# Values estimated by a neural network for possibly hypothetical materials

| crystal | symmetry | functional | predicted VBM–CBM gap [eV] |
|---|---|---|---|
| tetragonal Br₂ClOZn | #82 | ML-hybrid DFT (HSE06) | 1.80 |